Output of a DFT surrogate for real and hypothetical materials (not first-principles results)

Compound & Symmetry & System & Functional & Remark & Result \\
\hline
AlBeSbTe & R3m & - & ML-HSE06+D3 & without LO-TO splitting & highest phonon wavenumber at q = 0 (without LO–TO splitting) 480 1/cm \\
Pb (111) deposited on B2O3 (01−11) (trigonal boria type) & - & - & ML-r2SCAN+rVV10 with HSE06 band edges & - & Schottky barrier height for electrons 2.64 eV \\
strontium zinc aluminum sulfide SrZnAl2S5 & P21 & (001)-oriented surface, from the bulk band edges & ML-HSE06 & - & ionization energy 6.24 eV \\
Sc2Ag intermetallic & I4/mcm & (111)-oriented surface & ML-r2SCAN & - & surface energy σ 1.26 J m⁻² \\
Ge0.61Te0.3S0.09 glass & - & - & ML-r2SCAN & a learned potential made the glass & ε(0) 27.7 \\
LaPt5 on GaN(0001) & - & - & ML-r2SCAN with HSE06 band edges & this method failed a lab check & Schottky barrier height for electrons 1.27 eV \\
lanthanum zinc oxide La5Zn2O2 & Ima2 & - & ML-r2SCAN & - & shear modulus 18.9 GPa \\
Ga0.08Si0.11As0.25Te0.52Se0.04 glass & - & - & ML-r2SCAN+D3 & a learned potential made the glass & formation energy -0.01 eV per atom \\
Ti0.57Ge0.26Nb0.17O2.08 glass & - & - & ML-r2SCAN+rVV10 & a learned potential made the glass & formation energy -2.79 eV per atom \\
magnesium beryllium sulfide MgBeS2 & Cm & - & ML-HSE06 & - & clamped-ion dielectric permittivity ε(∞) 4.28 \\
interface of Ga0.8125Al0.1875N with ZnO, pseudomorphic on ZnO(0001) & - & - & ML-HSE06 + SOC & this method failed a lab check & hole barrier from Al0.1875Ga0.8125N into ZnO -0.12 eV \\
P42/nmc Nb4O5(100) on P4/nmm LaOF(101) & - & - & ML-r2SCAN+rVV10 & this method failed a lab check & work of interfacial separation 1.68 J m⁻² \\